Estimates, from a fitted model

# ML-estimated fundamental gap [electron-volts]; ML-estimated CTE [10⁻⁶/K]; ML-estimated energy of formation [eV per atom]
monoclinic silver cadmium tin selenide Ag2CdSnSe4 (Pc) | 1.10 4.7 -0.38
cesium tin mercury chloride Cs2Sn0.94Hg0.06Cl6 | 4.36 39.2 -1.78
Sb2S1.6Se1.4 | 1.40 19.2 -0.27
Cu0.8La0.2GaTe2 | 0.99 10.9 -0.51
ErSbMo2O9 | 2.89 8.8 -2.29
sodium zinc tin sulfide Na2ZnSnS4 | 2.59 16.1 -0.99
mercury cadmium sulfide Hg0.94Cd0.06S | 1.36 10.7 -0.28
NdP2S7Tl2 | 2.60 16.2 -0.87